Approximate values: calculated results with some random noise added.

Checked the approximate r2SCAN E_seg,min for O solute in Ta at 400 K and got about -1.3 eV.
For the E_seg,min of Ir solute in Ag at 550 K, approximate r2SCAN yields about 0.07 eV.
For Ge solute in hcp Co at 550 K, the E_seg,min expected from approximate r2SCAN is about -0.09 eV.
For C solute in hcp Co at 500 K, we find the approximate r2SCAN E_seg,min to be -0.78 eV.
In the approximate r2SCAN description of Mo in Al at 750 K, the E_seg,min is -0.71 eV.
